Estimates, from a fitted model

# ML-estimated highest phonon frequency of Co₂.₄₉Rh₀.₅₁O₄ (Fd-3m, cubic): 620 wavenumbers
# ML-estimated Debye temperature of Pr₂Rh₂Pb: 191 kelvin
# ML-estimated melting temperature T_m of CPd: 979 kelvins
# ML-estimated bandgap of Sr₂ZnTe₃: 1.2 eV